Estimated by a model fitted to DFT

Task: estimate the surrogate r2SCAN+rVV10 result for an ErMg(100) (Pm3̄m)/Ti₅Si₃(0001) (P6₃/mcm) stack.
Answer: work of interfacial separation 2.85 J m⁻²